Machine-learning estimates, not calculations

With ML-r2SCAN+rVV10, we obtain for a ScS(100)/Sr2ZnN2(001) junction (remark: this method failed a lab check: work of separation) a work of separation of 2.15 J/m². Calculations on a TiSi2(010) (Cmcm)/PdCoO2(01-15) junction with ML-r2SCAN+rVV10 yield a work of separation of 4.23 J/m². With ML-r2SCAN+rVV10, we obtain for Cmcm Nb2B3(010) on P4/mbm Ta3B2(100) a work of separation of 5.41 J/m². With ML-r2SCAN+rVV10, we obtain for C2/c Pd5B2(100) on R-3m AgScO2(0001) (remark: this method failed a lab check: work of separation) a work of separation of 2.43 J/m². With ML-r2SCAN+rVV10, we obtain for Pt3Sn(111) on LaPO4(001) (remark: this method failed a lab check: a work of adhesion's change between two substrates) a work of separation of 0.74 J/m². Calculations on a HfGe2(010)/Co2Si(001) junction with ML-r2SCAN+rVV10 yield a work of separation of 3.94 J/m². Calculations on a Ta2Se(001)/BaI2(100) junction with ML-r2SCAN+rVV10 (remark: this method failed a lab check: work of separation) yield a work of separation of 0.23 J/m². Calculations on an Ag2F(01-11)/NiSi(111) junction with ML-r2SCAN+rVV10 yield a work of separation of 2.11 J/m². Calculations on a ScRh3(111)/AgLaOS(001) junction with ML-r2SCAN+rVV10 (remark: this method failed a lab check: work of separation) yield a work of separation of 2.05 J/m². Calculations on Fm-3m Al(100) on Pm-3n Nb3Pt(100) with ML-r2SCAN+rVV10 yield a work of separation of 4.1 J/m². With ML-r2SCAN+rVV10, we obtain for a Li(100)/SnO2(100) junction (remark: this method failed a lab check: work of separation) a work of separation of 2.51 J/m². Calculations on a NbP(001)/Ti3InN(100) junction with ML-r2SCAN+rVV10 yield a work of separation of 3.73 J/m².